# Machine-learning estimates

When Ag2InAl2 [P4/mbm] is calculated with ML-r²SCAN, the theoretical density is 6.88 g/cm^3.